Estimated by a model fitted to DFT

| formula | space group | case | theory | remark | result |
|---|---|---|---|---|---|
| silicon | - | Ga at a site normally held by Si and substitutional Lu on the Si site on neighbouring sites | surrogate HSE06 | - | pair binding energy at total charge 0 1.12 eV |
| SiC | F-43m | W_int in charge state +4, 3C | surrogate HSE06 | - | rate-limiting migration barrier 2.86 eV |
| monoclinic ZrO2 | P21/c | Mo on the Zr site paired with Ti in place of one Zr atom | ML-estimated HSE06 | shallow levels aren't counted | +3/+2 charge-state transition energy above the VBM 0.08 eV |
| zircon-type ZrSiO4 | - | first-neighbour pair formed by a vacancy left by a missing O atom and the Ti_Si substitutional defect | ML-HSE06 | shallow levels aren't counted | location of ε(+2/0) above the valence band edge 3.39 eV |
| monoclinic HfO2 | - | Lu replacing a Hf atom next to a C_i interstitial | surrogate HSE06 | - | complex binding energy for total charge +3 1.21 eV |
| sapphire (alumina) | - | complex of a vanadium interstitial and substitutional Na on the Al site | estimated HSE06 hybrid DFT | - | binding energy (positive if they attract) (between neutral defects) 10.15 eV |
| 2H-MoS2 | P63/mmc | Mg on Mo's site next to Si on Mo's site | surrogate HSE06 | - | binding energy of the 0 complex 0.92 eV |
| zinc-blende GaAs | - | nearest-neighbor pair of a fluorine atom occupying an arsenic site and chlorine replacing an arsenic atom | ML-estimated HSE06 | - | defect-pair binding energy for Cl_As(+2) + F_As(0) → Cl_As–F_As(+2) 0.8 eV |
| SiO2 | P3221 | Ge_i carrying total charge -2, α-quartz | estimated r2SCAN | - | long-range migration barrier 0.96 eV |
| rutile GeO2 | - | complex of a carbon atom occupying a germanium site and a hydrogen interstitial | ML-HSE06 | - | binding energy (positive if they attract) (C_Ge(0) + H_i(+1) + 2 e⁻ → C_Ge–H_i(-1)) 1.52 eV |
| C | Fd-3m | Bi migration by the interstitial mechanism, diamond-cubic, charge +1 | ML-estimated r2SCAN | - | long-range migration barrier 5.15 eV |
| wurtzite AlN | - | O substituting for N with Cd occupying one Al site as its nearest neighbour | ML-predicted HSE06 | - | charge-neutral pair binding energy 5.54 eV |
| bulk hexagonal BN | - | substitutional B on the N sublattice paired with a Cu interstitial | surrogate HSE06 | - | binding energy (positive if they attract) (B_N(0) + Cu_i(+1) → B_N–Cu_i(+1)) 1.57 eV |
| 2H-WS2 | P63/mmc | Lu at a W site paired with interstitial F | ML-estimated HSE06 | - | binding energy (Fermi level at the conduction band's bottom) -0.01 eV |
| alpha-Ge | - | Sn on Ge's site next to Te on Ge's site | estimated HSE06 | - | binding energy in the neutral charge state 0.06 eV |
| Hf0.5Zr0.5O2 in hafnia's polar orthorhombic form, with Hf and Zr in alternate (001) planes | - | complex of a Ca atom occupying a Hf site and Cu replacing a Zr atom | ML-estimated HSE06 | - | defect-pair binding energy for Ca_Hf(0) + Cu_Zr(0) → Ca_Hf–Cu_Zr(0) 1.18 eV |
| fluorite CeO2 | - | substitutional Se on the O sublattice next to the O vacancy | ML-estimated HSE06 | - | stabilization energy of the pair in Se_O(+6) + v_O(+2) → Se_O–v_O(+8) -0.94 eV |
| bixbyite In2O3 | - | substitutional Zn on the In sublattice beside Br replacing an O atom | surrogate HSE06 | - | equilibrium binding energy at the conduction band's bottom 1.13 eV |
| rock-salt MgO | - | nearest-neighbor pair of a Sn atom occupying a Mg site and Sb at a Mg site | ML-HSE06 | shallow levels aren't counted | ε(+4/+3) above the valence band maximum 1.92 eV |
| Ga2O3 | C2/m | C migration by the interstitial mechanism, β-phase, charge +2 | surrogate r2SCAN | - | activation energy for migration 1.33 eV |
| wurtzite GaN | - | extra Ga atom between lattice sites next to one Hf atom in place of a host Ga atom | surrogate HSE06 | - | neutral binding energy 0.65 eV |
| crystalline InGaZnO4, with Ga and Zn ordered in rows | - | Al atom occupying a Zn site paired with Ti substituting for Zn | ML-predicted HSE06 | - | neutral-state association energy -0.59 eV |
| bixbyite Sc2O3 | - | Ga on Sc's site next to Zr on Sc's site | surrogate HSE06 | shallow levels aren't counted | position of the -1/-3 level above the VBM 5.57 eV |
| LiTaO3 | R3c | Ca in interstitial configuration [+2], rhombohedral | ML-predicted r2SCAN | - | hopping barrier for long-range diffusion 1.99 eV |
| litharge-type SnO | - | Br interstitial [+1] | ML-estimated HSE06 | - | activation energy for migration 0.56 eV |
| hexagonal La2O3 | P-3m1 | C-on-O substitution directly beside Be on the La sublattice | surrogate HSE06 | shallow levels aren't counted | +1/-1 level relative to the VBM 3.53 eV |
| hafnon (HfSiO4) | - | one Mg atom in place of a host Si atom with a single Ga atom replacing O as its nearest neighbour | estimated HSE06 | - | binding energy associated with Ga_O(-1) + Mg_Si(-2) → Ga_O–Mg_Si(-3) -0.96 eV |
| zinc-blende GaP | F-43m | Si_Ga-Ta_Ga complex | ML-HSE06 | shallow levels aren't counted | energy of the +2/+1 transition above the valence band top 0.91 eV |
| bixbyite Y2O3 | - | nearest-neighbor pair of substitutional Fe on the Y sublattice and substitutional C on the O sublattice | ML-estimated HSE06 | shallow levels aren't counted | transition level above valence band (-1/-2) 4.11 eV |
| anatase TiO2 | I41/amd | interstitial copper beside beryllium replacing a titanium atom | ML-estimated HSE06 | - | charge-conserving binding energy for Be_Ti(-2) + Cu_i(+1) → Be_Ti–Cu_i(-1) 0.86 eV |